# Neural-network predictions for possibly hypothetical materials (not first-principles results)

[ML-r²SCAN] chalcopyrite CaGeN₂: mean linear CTE at 300 K = 7 ppm/K
[ML-r²SCAN] monoclinic GaScMgO₄ in P2/m (remark: without LO-TO splitting): highest phonon wavenumber at q = 0 (without LO–TO splitting) = 701 cm-1
[ML-r2SCAN+rVV10] InSe (0001) [P6₃/mmc] on hexagonal SrP (10-10) (remark: this method failed a lab check): separation work = 0.6 J/m^2
[an ML model of the study of a defect (r2SCAN, against HSE06's band edges, with one trapped carrier's self-interaction removed)] LiCd3SiTe4Br3 in P63, As on Te's site (remark: further charges may be stable): defect formation energy at mid-gap under the most favorable growth conditions = 0.8 eV
[ML-r²SCAN] interface between largely disordered AlTa and a-HfO₂ (remark: a learned potential made the glass): ideal work of separation with unrelaxed surfaces = 2.8 J/m^2
[ML-HSE] trigonal NbLaNa₂O₆ in P3: estimated E_g = 4.5 eV
[ML-r2SCAN+rVV10] NaAsTe2 in C2: effective mass of a hole (m*_h) = 0.9 m_0
[ML-r2SCAN+rVV10] Pd2Bi3 in R-3c: E_form = -0.2 eV/atom